Estimates for ideal, clean interfaces

ML-predicted r2SCAN+rVV10 run on HfIr3(100)/monoclinic Al2O3(100) (remark: this method failed a lab check: work of separation) finished: work of separation per unit area = 1.76 J m-2
ML-predicted r2SCAN+rVV10 run on MoB(110) (α-MoB structure) with an AgMg(110) overlayer (remark: this method has passed no lab check, and failed one on pairs that react) finished: interface separation energy = 2.48 J m-2
ML-predicted r2SCAN+rVV10 run on Fm-3m ErSb(100) on Fm-3m ThSe(100) finished: work of separation per unit area = 1.39 J m-2
ML-predicted r2SCAN+rVV10 run on PrHg(100)/CuAu(101) finished: work of separation per unit area = 2.59 J m-2
ML-predicted r2SCAN+rVV10 run on Si3Ge(112) [diamond structure (110)]/CaNb2O6(100) finished: work of separation per unit area = 0.42 J m-2
ML-predicted r2SCAN+rVV10 run on Ni3C(10-14)/P(010) (remark: this method failed a lab check: work of separation) finished: work of separation per unit area = 3.14 J m-2
ML-predicted r2SCAN+rVV10 run on HfO2(001) (baddeleyite structure) with a Li(110) overlayer (remark: this method failed a lab check: a work of adhesion's change between two substrates) finished: interface separation energy = 1.51 J m-2
ML-predicted r2SCAN+rVV10 run on F-43m InSb(110) on P-3m1 ZrSe2(0001) finished: work of separation per unit area = 0.23 J m-2